Neural-network predictions for materials that may not exist (not first-principles results)

ML-r²SCAN+rVV10 with HSE06 band edges predicts that the Pnma ThSe2(100)/R-3m RbErO2(0001) interface (remark: 4f levels left out) has a valence offset (film less substrate) of -0.65 eV.
ML-r2SCAN gives orthorhombic In5Cu6Ca3 (Immm) a bulk modulus of 68 GPa.
ML-r²SCAN+rVV10 gives Cd(IO3)2 (P21/c) a shear modulus of 19.0 GPa.
ML-HSE06 gives monoclinic Pd3Zr2ThF15 (C2/c) an electronic permittivity of 2.74.
ML-r²SCAN+rVV10 with HSE06 band edges gives Fm-3m Ag(111) on top of P6_3/mmc Li3P(0001) (remark: this method failed a lab check) an electron barrier of 0.22 eV.
ML-r²SCAN+rVV10 gives SnS2 monolayer on a Sb(0001) electrode a unrelaxed work of separation of 0.28 J/m².
ML-r²SCAN+rVV10 gives orthorhombic cesium copper tribromide (C222_1) a mean electron mass of 3.9 electron masses.
ML-r²SCAN+rVV10 predicts that Pb(111)/TaB(111) (remark: this method failed a lab check) has a work of separation of 1.82 J/m².
ML-r²SCAN+rVV10 with HSE06 band edges predicts that monolayer MoSSe (S side down) on Mo(110) (remark: this method failed a lab check) has an electron barrier of 0.65 eV.
ML-r2SCAN gives orthorhombic NiIn4ZnTeP6 (Pnnm) a shear modulus of 35.5 GPa.
ML-r2SCAN gives the (111) surface of VSb4Si3 (Amm2) a work function of 4.54 eV.
ML-HSE06 predicts that orthorhombic TiIn2F6 (Imm2) has a predicted band gap of 2.79 eV.
ML-HSE06 gives RaV13O18 (P1) a predicted band gap of 1.31 eV.
ML-r2SCAN predicts that In and Ba on each other's sites in Ba2In2O5 (Pbca) (charge: 0) has an energy to exchange two nearby atoms of 1.98 eV.
ML-HSE06 gives chromium incorporated on the gallium sublattice in orthorhombic ordered In0.5Ga0.5P (Pna2_1) (remark: further charges may be stable) a transition level above valence band (+1/0) of 0.19 eV.
ML-r²SCAN+rVV10 predicts that non-crystalline 79.6HfO2-10.2TeO2-8.2SiO2-2Nb2O5 (mol%) (remark: a learned potential made the glass) has a density of 8.18 g/cm³.